Machine-learning estimates, not calculations

Pd4S (001) deposited on LiCl (100) by ML-predicted r²SCAN+rVV10 (remark: this method failed a lab check: work of separation) → work of separation W_sep 0.83 J/m²
Cr5B3 (001) deposited on Si (100) by ML-predicted r²SCAN+rVV10 (remark: this method failed a lab check: work of separation) → work of separation W_sep 4.92 J/m²
SmRh (100) deposited on Cu3NbSe4 (100) by ML-predicted r²SCAN+rVV10 (remark: this method failed a lab check: work of separation) → work of separation W_sep 2.1 J/m²
WN (10-10) deposited on CoGa (110) by ML-predicted r²SCAN+rVV10 → work of separation W_sep 1.7 J/m²
TiSi (001) deposited on CuInS2 (101) by ML-predicted r²SCAN+rVV10 (remark: this method failed a lab check: work of separation) → work of separation W_sep 1.48 J/m²
Ta (100) deposited on Rh (100) by ML-predicted r²SCAN+rVV10 → work of separation W_sep 5.58 J/m²
ThRh3 (100) deposited on Ta (100) by ML-predicted r²SCAN+rVV10 → work of separation W_sep 6.16 J/m²
Pb (111) deposited on PdCu3 (111) by ML-predicted r²SCAN+rVV10 → work of separation W_sep 2.1 J/m²
LaSb (100) deposited on Mo5Ge3 (110) by ML-predicted r²SCAN+rVV10 → work of separation W_sep 2.04 J/m²
Ge (111) deposited on PbTi3O7 (001) by ML-predicted r²SCAN+rVV10 → work of separation W_sep 1.26 J/m²
NiSi (001) deposited on hexagonal CdS (10-10) by ML-predicted r²SCAN+rVV10 (remark: this method failed a lab check: work of separation) → work of separation W_sep 1.05 J/m²
Ir (001)/BaO (110) (rock salt structure) by ML-predicted r²SCAN+rVV10 (remark: this method failed a lab check: a work of adhesion's change between two substrates) → work of separation W_sep 1.62 J/m²